Surrogate-model predictions

At the surrogate HSE06 level, a Hf–Sn defect pair (Hf(Ga)–Sn(Zn)) in InGaZnO4 (P2/m, No. 10) (an ordered alloy) shows a pairing energy (energy cost of separating the pair) for Hf(Ga)^+ + Sn(Zn)^+ ⇌ (Hf(Ga)–Sn(Zn))^2+ of -0.27 eV.

At the ML-predicted HSE06 level, Lu on Zn's site next to interstitial O in zinc-blende ZnSe (F-43m) shows a pairing energy (energy cost of separating the pair) for neutral defects of 0.35 eV.

At the surrogate HSE06 level, N on Ge's site next to interstitial Cl in diamond-cubic Ge (Fd-3m) shows a pairing energy (energy cost of separating the pair) for Fermi level in the middle of the gap of 1.91 eV.

At the ML-HSE06 level, a Nb–Nb defect pair (Nb(Hf)–Nb(Hf)) in monoclinic HfO2 (P2_1/c, No. 14) shows a pairing energy (energy cost of separating the pair) for neutral defects of 0.13 eV.